A fitted model's guesses (not first-principles results):

Task: estimate the ML-r2SCAN result for HfB2 on top of AlGaN2(0001).
Answer: areal energy density of the interface 0.12 J m-2

Task: estimate the ML-r2SCAN result for TiRh3 on top of InAs(001).
Answer: areal energy density of the interface 0.56 J m-2

Task: estimate the ML-r2SCAN result for NiP on top of AlGaN2(0001).
Answer: areal energy density of the interface 1.41 J m-2

Q: What does ML-r2SCAN give for V2AlC on Ge(110)?
A: The areal energy density of the interface is 0.66 J m-2.

Q: What does ML-r2SCAN give for Ta on top of β-Ga2O3(-201)?
A: The areal energy density of the interface is -1.88 J m-2.

Q: What does ML-r2SCAN give for NbPt2 on top of GaSb(001)?
A: The areal energy density of the interface is 0.69 J m-2.

Q: What does ML-r2SCAN give for MoB on top of AlN(0001)?
A: The areal energy density of the interface is 3.04 J m-2.

Q: What does ML-r2SCAN give for Lu5Si3 on top of BeTe(001)?
A: The areal energy density of the interface is 0.01 J m-2.

Task: estimate the ML-r2SCAN result for Zr2Rh on ZnO(000-1).
Answer: areal energy density of the interface -5.47 J m-2

Task: estimate the ML-r2SCAN result for HfNi2Ga on top of GaN(0001).
Answer: areal energy density of the interface 1.00 J m-2

Task: estimate the ML-r2SCAN result for MoSi2 on top of F-terminated diamond(110).
Answer: areal energy density of the interface -2.56 J m-2

Task: estimate the ML-r2SCAN result for MgPd on top of diamond(001).
Answer: areal energy density of the interface 4.50 J m-2

Task: estimate the ML-r2SCAN result for Pd3B on top of AlSb(001).
Answer: areal energy density of the interface -0.25 J m-2

Q: What does ML-r2SCAN give for Mg2Au on top of AlP(110)?
A: The areal energy density of the interface is 0.76 J m-2.

Task: estimate the ML-r2SCAN result for CuS on top of AlGaN2(10-10).
Answer: areal energy density of the interface 1.74 J m-2

Task: estimate the ML-r2SCAN result for CoGa3 on top of ZnS(110).
Answer: areal energy density of the interface 0.87 J m-2

Task: estimate the ML-r2SCAN result for IrO2 on top of CdZnTe2(001).
Answer: areal energy density of the interface -0.53 J m-2

Task: estimate the ML-r2SCAN result for CoSn2 on 3C-SiC(001).
Answer: areal energy density of the interface 1.67 J m-2

Task: estimate the ML-r2SCAN result for NbC on top of ZnTe(001).
Answer: areal energy density of the interface 0.99 J m-2

Q: What does ML-r2SCAN give for Nb3Pt on top of InP(110)?
A: The areal energy density of the interface is 0.43 J m-2.

Q: What does ML-r2SCAN give for V3Ge on top of c-BN(001)?
A: The areal energy density of the interface is 3.42 J m-2.

Task: estimate the ML-r2SCAN result for TaNi3 on InAs(001).
Answer: areal energy density of the interface 1.01 J m-2

Task: estimate the ML-r2SCAN result for TiIr on top of H-terminated diamond(111).
Answer: areal energy density of the interface 0.90 J m-2

Q: What does ML-r2SCAN give for ScSb on top of BP(001)?
A: The areal energy density of the interface is 1.00 J m-2.